# Predictions of a model fitted to DFT for possibly hypothetical materials (not simulated directly)

ML-r2SCAN run on Bi10 Mg1 O10 S6 (#15) finished: effective mass of electrons = 0.39 m₀
ML-r2SCAN run on Li2Y2O(BO3)2 (P21/c) finished: effective mass of electrons = 1.03 m₀
ML-r2SCAN run on SrPdF5 (C2/c) finished: effective mass of electrons = 1.61 m₀
ML-r²SCAN+rVV10 run on C3H3KO3 (C2/c) finished: effective mass of electrons = 4.3 m₀
ML-r2SCAN run on Ag7 F48 Mn1 Si1 V7 (#12) finished: effective mass of electrons = 13.7 m₀
ML-r²SCAN+rVV10 run on calcium telluride (CaTe2) (#58) finished: effective mass of electrons = 0.72 m₀
ML-r²SCAN+U run on AgCo(AsO4)(OH) (R3) finished: effective mass of electrons = 0.78 m₀
ML-r²SCAN+U run on Sr3Cd2TaO9 (C2) finished: effective mass of electrons = 5.4 m₀
ML-r2SCAN run on calcium yttrium protactinium nitride (Ca2YPaN4) (#10) finished: effective mass of electrons = 0.55 m₀
ML-r2SCAN run on rubidium palladium hydride (Rb3PdH5) (#127) finished: effective mass of electrons = 1.21 m₀
ML-r2SCAN run on MgHf4(PO4)6 (R-3) finished: effective mass of electrons = 8.7 m₀
ML-r²SCAN+U run on Ca2V2Ge4O11(OH)4·2H2O (#5) finished: effective mass of electrons = 14.5 m₀
ML-r2SCAN run on Cs2VOF5 (I4mm) finished: effective mass of electrons = 32 m₀
ML-r2SCAN run on calcium manganese sulfide (Ca4MnS5) (#71) finished: effective mass of electrons = 0.60 m₀
ML-r²SCAN+rVV10 run on H22 O2 Si10 Zn1 (#15) finished: effective mass of electrons = 1.57 m₀
ML-r2SCAN run on barium titanium manganese fluoride (Ba2Ti4MnF12) (#15) finished: effective mass of electrons = 7.5 m₀
ML-r2SCAN run on cesium potassium protactinium fluoride (Cs2KPaF8) (#119) finished: effective mass of electrons = 48 m₀
ML-r²SCAN+rVV10 run on K4EuGe2Se6 (C2) finished: effective mass of electrons = 0.78 m₀
ML-r²SCAN+U run on bismuth chromium oxide (BiCrO4) (#63) finished: effective mass of electrons = 2.8 m₀
ML-HSE06 with spin-orbit coupling where it matters, over all directions run on Cd16 O3 S13 (#143) finished: effective mass of electrons = 0.185 m₀
ML-r²SCAN+rVV10 run on KAlSn5 intermetallic (#1) finished: effective mass of electrons = 0.274 m₀
ML-r2SCAN run on Br2 F6 K3 P1 (#12) finished: effective mass of electrons = 0.65 m₀
ML-r2SCAN run on Ir8 Nb1 Sb8 Sc4 V3 (#5) finished: effective mass of electrons = 1.37 m₀
ML-r²SCAN+U run on zinc oxide (Zn9O10) (#2) finished: effective mass of electrons = 0.259 m₀